Estimated by a model fitted to DFT

crystal, functional, work of separation (WoS) [J m⁻²]
hexagonal Nd2O3(0001) grown on rhombohedral ScCl3(0001), surrogate r2SCAN+rVV10, 0.28
rock-salt CdO(100) grown on enargite-type Cu3PSe4(010), surrogate r2SCAN+rVV10, 0.55